# Values estimated by a neural network

| compound | symmetry | method | result |
|---|---|---|---|
| C13H8N3O7Re | P-1 | ML-DFT-r2SCAN | electronic permittivity 3.16 |
| La(SeS4)F | C2/m | ML-DFT-r2SCAN | electronic permittivity 4.80 |
| Sr3O(CO4) | I4/mcm | ML-DFT-HSE06 | electronic permittivity 3.04 |
| Al4Te2Se3 | I41md | ML-r²SCAN and r²SCAN+rVV10 | electronic permittivity 5.70 |
| Mg3W4(OH)S8Cl5 | P3 | ML-DFT-r2SCAN | electronic permittivity by r2SCAN 5.03 |
| ordered Ba0.5Ca0.5O2 | P21212 | ML-HSE06, on the structure from r²SCAN | electronic permittivity in HSE06 3.10 |
| Be4GeSiSe4 | P3m1 | ML-DFT-HSE06 | electronic permittivity 7.32 |
| MoO(As2O7) | C2/m | ML-DFT-HSE06 | electronic permittivity 3.75 |
| Pb2CeTeO6 | C2/c | ML-r²SCANh | electronic permittivity 5.44 |
| CsRbPtSe2 | Imm2 | ML-r²SCAN and r²SCAN+rVV10 | electronic permittivity 5.52 |
| BaCaGeO4 | P21/m | ML-DFT-HSE06 | electronic permittivity 3.02 |
| Sn2P2O7 (ditin pyrophosphate) | P-1 | ML-DFT-r2SCAN | electronic permittivity by r2SCAN 3.36 |
| RbNa4TlIn2O4 | Pnnm | ML-DFT-HSE06 | electronic permittivity 4.64 |
| Fe2GeS4 | I-4 | ML-DFT-HSE06 | electronic permittivity 6.29 |
| ScAs (scandium monoarsenide) | C2 | ML-DFT-r2SCAN | electronic permittivity by r2SCAN 15.0 |
| CsAuF4 (cesium tetrafluoroaurate(III)) | I4/mcm | ML-DFT-HSE06 | electronic permittivity 2.22 |
| SnGe2O6 | Aem2 | ML-r²SCAN+U and HSE06 | electronic permittivity 2.88 |
| BaHf15O31 | P1 | ML-DFT-r2SCAN | electronic permittivity 4.41 |
| ZnCON2Na4Cl2 | P-1 | ML-r²SCAN and r²SCAN+rVV10 | electronic permittivity 2.63 |
| Sr10As2Se7 | Immm | ML-HSEsol | electronic permittivity 5.26 |
| ordered Cs0.5K1.5AgSb | P21/m | ML-r²SCAN and r²SCAN+rVV10 | electronic permittivity 6.61 |
| ordered CaY2Hf0.5Ti0.5O6 | P1 | ML-DFT-HSE06 | electronic permittivity 3.79 |
| YIn(PO4)2 | I-4m2 | ML-DFT-r2SCAN | electronic permittivity by r2SCAN 3.18 |
| Li5Be3Cd2As5 | F-43m | ML-DFT-r2SCAN | electronic permittivity 9.4 |